## AsF$_{56}$N$_7$Sr$_8$ (Cc, no. 9)
ML-r²SCAN results
ε$_{ion}$: 3.59

## AuO$_2$Y (P2$_1$/m, no. 11)
ML-r²SCAN results
ε$_{ion}$: 6.7

## Cs$_3$F$_8$HgK$_3$ (R$\bar{3}$m, no. 166)
ML-r2SCAN+rVV10 and HSE06 results
ε$_{ion}$: 4.48

## ordered KBe$_3$Cu$_3$Te$_{4.5}$S$_{1.5}$ (P3m1, no. 156)
ML-r²SCAN results
ε$_{ion}$: 3.56

## K2TiO2S (P-4c2)
ML-PBEsol+U results
ε$_{ion}$: 5.8

## Er2SiO4S (Pbcm)
ML-r²SCAN results
ε$_{ion}$: 11.7

## Ge$_2$O$_{15}$Pb$_5$Zr$_3$ (Cm, no. 8)
ML-r²SCAN results
ε$_{ion}$: 59

## CeLaNO$_2$ (I2$_1$2$_1$2$_1$, no. 24)
ML-r²SCAN results
ε$_{ion}$: 25.0